| formula | space group | case | functional | remark | result |
|---|---|---|---|---|---|
| amorphous Ge22As2Se76 | - | - | ML-r2SCAN with HSE06's shift | a learned potential made the glass; this method failed a lab check | estimated E_g (Tauc) 1.8 eV |
| BiPdS | P213 | - | ML-r2SCAN+rVV10 | - | estimated VBM–CBM gap 0.0 eV |
| fcc Ag | - | dilute limit of Pd doping | ML-r2SCAN | - | heat of solution ΔH_sol from the pure element -0.2 eV |
| Y4Al | R-3m | - | ML-r2SCAN | - | formation energy per atom -0.1 eV atom⁻¹ |
| FrGd3F10 | P63mc | - | ML-r2SCAN | without LO-TO splitting | highest optical phonon frequency at Γ 499 cm⁻¹ |
| Tb2Ag2Sn | P4/mbm | (2 1 0) face | ML-r2SCAN | - | E_vac − E_F 3.7 eV |
| HoY2Fe9 | R-3m | (11-20) surface | ML-r2SCAN | - | surface energy 1.8 J m⁻² |
| VCu3Hg2Te5 | I4/mmm | - | ML-r2SCAN+rVV10 | - | bulk modulus B_0 42 GPa |
| C2/c Ba2ZnO3(010) on P-43m Cu3NbSe4(110) | - | - | ML-r2SCAN+rVV10 with HSE06 band edges | - | E_v(film) - E_v(substrate) -0.3 eV |
| AlCu11PdSe4S5 | Imm2 | - | ML-r2SCAN | - | estimated VBM–CBM gap 0.0 eV |
| I4/mcm Co2B(211) on Fm-3m Ag(110) | - | - | ML-r2SCAN+rVV10 | this method failed a lab check | ideal work of separation 2.6 J m⁻² |
| MnFe2CuS5 | I-4m2 | (105) surface | ML-RPBE | - | N adsorption energy (RPBE) 1.5 eV |
| Ba4Ti2O | P21/m | (0 1 0) face | ML-r2SCAN | - | surface energy 0.3 J m⁻² |
| BaLa3Y5Al2O16 | Cmcm | - | ML-r2SCAN | without LO-TO splitting | highest optical phonon frequency at Γ 805 cm⁻¹ |
| Zr5Sb4 | I4/m | - | ML-r2SCAN | without LO-TO splitting | highest optical phonon frequency at Γ 219 cm⁻¹ |
| Ca3VN3 | Cmcm | C on the N site | ML-r2SCAN with HSE06 band edges | further charges may be stable | acceptor level (-/0) above E_v 0.9 eV |
| Mg2Be2Te3Se | C2 | T/K = 300 | ML-r2SCAN+rVV10 | - | lattice thermal conductivity without isotope scattering 15 W/mK |
| NiTi2O5 | C2/c | - | ML-HSE06 | - | clamped-ion dielectric permittivity ε(∞) 5.4 |
| β-Al1.25In0.25Ga0.5O3/β-Al0.5In0.25Ga1.25O3 heterojunction on β-Ga2O3(010) | - | - | an ML model of a dielectric-dependent hybrid + SOC | this method failed a lab check | E_v(first layer) - E_v(second layer) -0.2 eV |
| BaTm2BeHgO6 | Pnma | T/K = 300 | ML-r2SCAN | - | lattice thermal conductivity without isotope scattering 2.6 W/mK |
| Ba2ScNbO6 | P21/c | (0 1 0) face, from the bulk band edges | ML-r2SCAN | - | VBM depth below vacuum 6.4 eV |
| W | Pm-3n | dilute Ni solute | ML-r2SCAN | - | heat of solution ΔH_sol from the pure element 0.7 eV |
| Pd | Fm-3m | dilute limit of Mo doping | ML-r2SCAN | - | heat of solution ΔH_sol from the pure element -0.7 eV |
| MgGeP2 | I-42d | Sb on the Ge site | ML-r2SCAN with HSE06 band edges | further charges may be stable | acceptor level (-/0) above E_v 1.9 eV |